# Predictions of a model fitted to DFT for real and hypothetical materials

According to ML-r2SCAN meta-GGA, O5TeZn2 [C2/c] (300 K) has a κL (isotopically pure) of 3.12 W/(m·K).

According to ML-r2SCAN+rVV10, CrCs2S3 [Cmce] (300 K) has a κL (isotopically pure) of 0.67 W/(m·K).

According to ML-r2SCAN meta-GGA, H6IrLiNa2 [P-3m1] (300 K) has a κL (isotopically pure) of 4.0 W/(m·K).

According to ML-r2SCAN meta-GGA, MgO12Sr3Tb4Zn2 [P-4m2] (300 K) has a κL (isotopically pure) of 2.98 W/(m·K).

According to ML-r2SCAN meta-GGA, Rb2Sn2Te3 [Pna21] (at 300 K) has a κL (isotopically pure) of 0.280 W/(m·K).

According to ML-r2SCAN+rVV10, Cs3Ba2Y3Cd3Br22 [Cc] (at 300 K) has a κL (isotopically pure) of 0.240 W/(m·K).

According to ML-r2SCAN+rVV10, AgRb2S4Ta [Fddd] (300 K) has a κL (isotopically pure) of 0.48 W/(m·K).

According to ML-r2SCAN meta-GGA, Ba2O16Zr7 [R-3] (300 K) has a κL (isotopically pure) of 5.1 W/(m·K).

At the ML-r2SCAN meta-GGA level, TiPdSn [F-43m] shows a mean κ_lat at 300 K with no phonon–isotope scattering (r2SCAN phonon BTE) of 15.4 W/(m·K).

At the ML-r2SCAN+rVV10 level, K4PbPo8Rb5Zr2 [P1] shows a mean κ_lat at 300 K with no phonon–isotope scattering (r2SCAN phonon BTE) of 0.250 W/(m·K).

At the ML-r2SCAN+rVV10 level, HgSSe14Zn7 [P63mc] (300 K) shows a κL (isotopically pure) of 0.88 W/(m·K).

At the ML-r2SCAN+rVV10 level, Al6Be4S11Sb2Zn [I-4] shows a mean κ_lat at 300 K with no phonon–isotope scattering (r2SCAN phonon BTE) of 15.7 W/(m·K).

According to ML-r2SCAN meta-GGA, ErNaTe2 [C222] (300 K) has a κL (isotopically pure) of 1.97 W/(m·K).

At the ML-r2SCAN meta-GGA level, AlNO2Zn2 [P63mc] (temperature: 300) shows a mean κ_lat at 300 K with no phonon–isotope scattering (r2SCAN phonon BTE) of 46 W/(m·K).

At the ML-r2SCAN meta-GGA level, Mg4SiN4 [Cmcm] (temperature: 300) shows a mean κ_lat at 300 K with no phonon–isotope scattering (r2SCAN phonon BTE) of 11.4 W/(m·K).

According to ML-r2SCAN meta-GGA, OSZn2 [P41212] (300 K) has a κL (isotopically pure) of 11.3 W/(m·K).

According to ML-r2SCAN+U, magnesium fluoride (MgF2) [P-31m] (300 K) has a κL (isotopically pure) of 14.9 W/(m·K).

According to ML-r2SCAN meta-GGA, C2K2Pd [P-3m1] (300 K) has a κL (isotopically pure) of 6.8 W/(m·K).

According to ML-r2SCAN+rVV10, Li4PdP2S8 [P-1] has a mean κ_lat at 300 K with no phonon–isotope scattering (r2SCAN phonon BTE) of 2.16 W/(m·K).

At the ML-r2SCAN meta-GGA level, BaCa2O18Ru3Te3 [P312] (temperature: 300) shows a mean κ_lat at 300 K with no phonon–isotope scattering (r2SCAN phonon BTE) of 4.4 W/(m·K).

At the ML-r2SCAN meta-GGA level, boron carbide (B4C) [Cm] (300 K) shows a κL (isotopically pure) of 180 W/(m·K).

At the ML-r2SCAN meta-GGA level, O9Sc2Y4 [P21/c] (300 K) shows a κL (isotopically pure) of 2.55 W/(m·K).

At the ML-r2SCAN+rVV10 level, Gd2SiAt2 [P-3m1] (at 300 K) shows a κL (isotopically pure) of 4.1 W/(m·K).

At the ML-r2SCAN+rVV10 level, K2Hf3Ga2Sn3O13 [P-6m2] (at 300 K) shows a κL (isotopically pure) of 4.4 W/(m·K).

According to ML-r2SCAN meta-GGA, AuCeFrSe3 [Cmcm] (300 K) has a κL (isotopically pure) of 1.08 W/(m·K).

According to ML-r2SCAN+U, Ag2MnO6Te [Imma] (300 K) has a κL (isotopically pure) of 2.07 W/(m·K).

At the ML-r2SCAN meta-GGA level, lithium metagermanate (Li2GeO3) [C2/m] (300 K) shows a κL (isotopically pure) of 8.0 W/(m·K).

According to ML-r2SCAN+rVV10, MgSnSbP [Cc] has a mean κ_lat at 300 K with no phonon–isotope scattering (r2SCAN phonon BTE) of 8.6 W/(m·K).

According to ML-r2SCAN meta-GGA, Ba5P8 [C2/m] (300 K) has a κL (isotopically pure) of 1.16 W/(m·K).

According to ML-r2SCAN meta-GGA, ScSbO4 [P2/c] (temperature: 300) has a mean κ_lat at 300 K with no phonon–isotope scattering (r2SCAN phonon BTE) of 16.3 W/(m·K).

At the ML-r2SCAN+rVV10 level, Mg12Se3Te10Zn [C2] (300 K) shows a κL (isotopically pure) of 7.5 W/(m·K).

At the ML-r2SCAN meta-GGA level, MnO24W7 [P-1] (temperature: 300) shows a mean κ_lat at 300 K with no phonon–isotope scattering (r2SCAN phonon BTE) of 6.0 W/(m·K).